About these data: all values are estimated by a machine-learned model of the named method and are neither calculated nor measured. Some random noise has been added.

According to ML-HSE06, the interstitial detachment energy (cost of moving the added interstitial far from the cluster, all species neutral) for the defect in germanium made by adding Pt at an interstitial site to the dopant-decorated vacancy Si2V equals 4.8 eV.
Entry for the In (body-centred tetragonal)/Ge(001) heterointerface hosting N substituting for Ge (remark: an idealized interface): ML-r2SCAN interfacial segregation energy (energy at the preferred interface site, taking the semiconductor interior as zero) = -2.1 eV.
Within ML-HSE06, the binding energy (cost of moving the two defects far apart, all species neutral) for a defect pair in SiGe, ordered as zinc blende (the real alloy is random) with the Ru-on-Ge substitution next to a single La atom replacing Si comes to about 1.8 eV.
Question: For substitutional Te on the Si site at the buried interface of PdGa-covered Si(001) (remark: an idealized interface), what is the interface segregation energy (lowest-energy interface site minus semiconductor bulk site) in ML-r2SCAN? Answer: -1.8 eV.
The predicted binding energy (separated minus paired, all defects neutral) for Ru at a site normally held by Ge as a nearest neighbour of substitutional Hf in germanium, using ML-HSE06, is about 1.02 eV.
